Q: What does ML-r²SCAN shifted to the HSE06 gap give for Bi2Ge2O7 (space group No. 227)?
A: The zero-frequency electronic refractive index is 2.28.

Task: estimate the ML-r²SCAN shifted to the HSE06 gap result for LiSrB9O15 (space group No. 161).
Answer: zero-frequency electronic refractive index 1.526

Task: estimate the ML-r²SCAN+rVV10 shifted to the HSE06 gap result for K3TlBr4 (space group No. 6).
Answer: zero-frequency electronic refractive index 1.77

Task: estimate the ML-r²SCAN shifted to the HSE06 gap result for K3HoSb2S6 (space group No. 164).
Answer: zero-frequency electronic refractive index 2.43

Task: estimate the ML-r²SCAN shifted to the HSE06 gap result for GaSb3O6 (space group No. 36).
Answer: zero-frequency electronic refractive index 2.10

Task: estimate the ML-r²SCAN+rVV10 shifted to the HSE06 gap result for Rb2MnP2O6 (space group P21/c).
Answer: zero-frequency electronic refractive index 1.60

Q: What does ML-r²SCAN+rVV10 shifted to the HSE06 gap give for C6H14Y2I8N2O4S2 (space group No. 4)?
A: The zero-frequency electronic refractive index is 1.98.

Task: estimate the ML-r²SCAN+rVV10 shifted to the HSE06 gap result for BiScTe3 (space group No. 160).
Answer: zero-frequency electronic refractive index 3.86

Task: estimate the ML-r²SCAN+rVV10 shifted to the HSE06 gap result for PCl (space group No. 12).
Answer: zero-frequency electronic refractive index 2.27

Task: estimate the ML-r²SCAN+rVV10 shifted to the HSE06 gap result for RbCuCl3 (space group C2/m).
Answer: zero-frequency electronic refractive index 1.85

Q: What does ML-r²SCAN+rVV10 shifted to the HSE06 gap give for TlO(OH) (space group Cc)?
A: The zero-frequency electronic refractive index is 2.22.

Q: What does ML-r²SCAN+rVV10 shifted to the HSE06 gap give for Os15H10AgAs5O4 (space group No. 4)?
A: The zero-frequency electronic refractive index is 3.62.